Formula	Symmetry	System	Functional	Remark	Result
ScTe3	Cmcm	-	ML-r²SCAN+D4	-	K0 43.7 GPa
amorphous Te-Se-Ge (43 at.% Se and 6 at.% Ge, balance Te)	-	-	ML-r²SCAN+rVV10	a learned potential made the glass	formation energy per atom (E_form) 0.06 eV per atom
Rh2CrGa intermetallic	I4/mmm, No. 139	(112) facet	ML-r2SCAN	-	work function 4.65 eV
Mg2PN3	Cmc21, No. 36	vanadium dopant on a phosphorus site	an ML model of the study of a defect (r²SCAN, against HSE06's band edges, with one trapped carrier's self-interaction removed)	further charges may be stable	defect formation energy E_f (EF at midgap, most favorable chemical potentials) 1.01 eV
Ga7FeO12 (gallium iron oxide)	P-1, No. 2	-	ML-HSE06 with spin-orbit coupling where it matters, over all directions	-	electron band mass 11.2 m₀
La2MnO6	C2/c	at 300 K	ML-r²SCAN+U	-	monoisotopic lattice thermal conductivity 2.59 W/m·K
Na5AgP2	P63/mmc	-	ML-r²SCAN+rVV10	-	hole effective mass 1.52 m₀
Pb(111)/zircon-structured HfSiO4(100) interface	-	-	ML-r²SCAN+rVV10	this method failed a lab check	interfacial work of separation 0.44 J/m²
Zr2O (zirconium oxide)	P-3m1, No. 164	-	ML-r2SCAN	-	estimated E_gap 0.00 eV
CuTl4PS5	I-4, No. 82	(101) facet	ML-r2SCAN	-	ionisation energy 4.51 eV
CuCdO2	C2/m	(010) surface	ML-r2SCAN	-	surface energy σ 1.13 J/m²
Ba6Ga3O	P21	(11-2) surface	ML-r2SCAN	-	work function 2.24 eV
Ti2O(01-11) [P-3m1] contact on HgCdTe2(001) [P-4m2] [zincblende (100)]	-	-	ML-r²SCAN+rVV10 with HSE06 band edges	this method failed a lab check	Schottky barrier to the conduction band -0.37 eV
Sc5Co4Cu intermetallic	P4/mmm, No. 123	(105) facet	ML-r2SCAN	-	surface energy σ 1.76 J/m²
SrZrV2O8	Cm	O vacancy	ML-HSE06	further charges may be stable	transition level ε(0/1+) measured from the VBM 4.18 eV
SrCa4Al2Ge5O18	P-1	-	ML-r2SCAN	-	K0 98 GPa